# Properties predicted by machine learning for known or invented materials (not first-principles results)

Crystal  Space group  Method  Resistivity ρ at 300 K [μΩ-cm]
Y3Pt2NiSc3  #189  ML-r²SCAN  135
Dy6HgSi2  Immm  ML-GGA-PBEsol  190
WPt3Cu4Zn5Sm  #8  ML-r²SCAN  36
Sc6SbSe4  #63  ML-GGA-PBEsol  138
Nd5Sc4Te  I4/m  ML-r²SCAN  158
In6Y2TeAsP4  #166  ML-r²SCAN  46
BiSnAu2  #65  ML-r²SCAN  15
Pd3PtSb2  Cmc21  ML-r²SCAN  46
Pd5TiMg4  #123  ML-GGA-PBEsol  13
LuNi2Cu2Sn  Cmmm  ML-r²SCAN  14
PtSi  Cmcm  ML-PBEsol + spin-orbit coupling  28
BeCoSi  #63  ML-GGA-PBEsol  15
FeLu6Sb2  #189  ML-r²SCAN  103
Tl5Sc3Pr3As6  #146  ML-r²SCAN  77
Sc7Ti2V2Si3P4  P-6  ML-GGA-PBEsol  105
DySm2As3  #225  ML-r²SCAN  33